Predictions of a model fitted to DFT for materials that may not exist

compound	space group	method	result
ordered Rb<sub>0.25</sub>Na<sub>0.75</sub>Ag<sub>2</sub> (20-21)	#156	ML-r²SCAN	vacuum work function 3.0 eV
Ca6Rh5O15	R32	ML-r²SCAN	electron effective mass 16 m0